formula & method & remark & work of separation [J/m²] \\
\hline
Ru(0001) on SrO-ended SrTiO3(001) (cubic perovskite structure) & ML-r²SCAN+rVV10 & this method failed a lab check & 0.88 \\
RuAl(110) on top of B-type pentoxide-structured Nb2O5(100) & ML-r²SCAN+rVV10 & this method failed a lab check & 1.46 \\
NiAl(110) on Mo-ended Mo3Si(001) (A15 structure) & ML-r²SCAN+rVV10 & this method failed a lab check & 3.36 \\
CuAu(101) on top of rock salt-structured NbC(001) & ML-r²SCAN+rVV10 & this method failed a lab check & 2.04 \\